Machine-learned estimates follow: all values approximate what the named method would give, and none is a calculation or measurement. Some random noise has been added.

Surrogate r2SCAN puts the interfacial work of separation (both surfaces relaxed, impurity retained by the one that binds it more strongly) for CuAu(101) in contact with TaSi2(11-21) (C40 structure) across an interface containing 6.1 atoms of F per square nanometre (remark: not checked against measurements) at 0.89 J/m2.
Within the surrogate r2SCAN approximation, the work of separation for a film of Al3Sc(111) on TiSi2(001) (C49 structure) with 10.5 B atoms per square nanometre at the interface (remark: not checked against measurements) takes the value 2.25 J/m².
Method: surrogate r2SCAN; property: work of separation after relaxation; structure: Ni(111) in contact with rutile-type SnO2(100) across an interface containing C impurities at 9.1e14 cm⁻² (remark: not checked against measurements); value: 0.98 J/m².
If you need the relaxed interfacial work of separation for the Co(0001)/fluorite-type ThO2(111) stack with 12.7 atoms of F per square nanometre between the layers (remark: not checked against measurements), surrogate r2SCAN gives 0.7 J/m2.
The value we adopt for the surrogate HSE06 defect-defect binding energy of the 1NN complex of a single Ni atom replacing Te with substitutional H on the Mo site in monolayer MoTe2 (remark: all defects neutral) is about 2.0 eV.
If surrogate HSE06 is used for the complex formed when a single Zr interstitial joins a monovacancy with one P substituted in its first shell in Si (Fd-3m), the resulting neutral-interstitial binding energy is 3.40 eV.
